About these data: all values are estimated by a machine-learned model of the named method and are neither calculated nor measured. Some random noise has been added.

With exchange and correlation described by ML-predicted r2SCAN, the bulk-to-interface segregation energy for Ti5Sn3 on Si(111) with the Ge-on-Si substitution at the interface (remark: an idealized interface) is 0.10 eV.
For Ga substituting for Si at the junction of amorphous Zr0.6Tm0.4O1.54N0.17 and Si(001) (remark: an idealized interface; a learned potential made the glass), ML-predicted r2SCAN gives the segregation energy as about -1.0 eV.
The segregation energy (best interface site versus semiconductor bulk, negative values favour pile-up) obtained with ML-predicted r2SCAN for the amorphous TiO2/Si(001) interface with Nb at an interstitial site (remark: an idealized interface; a learned potential made the glass) is -0.3 eV.
The ML-predicted r2SCAN prediction for the bulk-to-interface segregation energy of an extra Cl atom between lattice sites at the buried interface of Ru-covered Si(110) (remark: an idealized interface) is -1.93 eV.
The value we adopt for the ML-predicted r2SCAN interfacial dopant segregation energy of the Co interstitial sitting between the Sr film and the Ge(001) surface (remark: an idealized interface) is -1.4 eV.
